Learned estimates of DFT results for materials that may not exist (not simulated directly):

tetragonal CoRu₂CuN in P4/mmm, tetragonal; ML-r2SCAN meta-GGA; intensity reflection coefficient at 633 nm 61.0 %